Estimates for ideal, clean interfaces

| Compound | Functional | Remark | Work of separation [J/m²] |
|---|---|---|---|
| Ir(111) on MoO3(100) (molybdite structure) | ML-predicted r²SCAN+rVV10 | this method failed a lab check: a work of adhesion's change between two substrates | 1 |